Estimates, from a fitted model

# ML-estimated band gap energy [eV]; ML-estimated Young's modulus [GPa]
RbSbS₂O₈ is 4.62 35.5
PbTe₀.₉Se₀.₁ is 0.26 60
NaYAs2O7 is 5.07 93
Li₀.₉₃Na₀.₀₇GaSe₂ [I4̄2d, No. 122] is 3.20 45.3
Pd0.96Zn0.04S2 [Pbca] is 0.81 63
Bi₆Rb₄S₁₁ is 1.27 45.3
S₀.₁₅Te₀.₈₅ is 0.62 38.0
Hf₀.₁Zr₀.₂₅Ti₀.₂₅Sn₀.₂₅Te₀.₁₅O₂ is 3.30 170
EuRbKSe₂ is 2.10 29.7
Pr₀.₈Bi₁.₂S₃ is 1.08 67
ZnIn2Se1.62Te2.38 [I-42m] is 1.49 46.6
Al2SeTl2S3 is 2.54 37.7
Tm₄TiS₄O₄ is 0.97 125
Te₀.₀₅Ti₀.₉₅O₂ is 3.12 229
Al₀.₉₁Ga₀.₀₉As₀.₅₆Sb₀.₄₄ is 1.58 89
CCdS₃ [R3̄, No. 148] is 3.23 37.7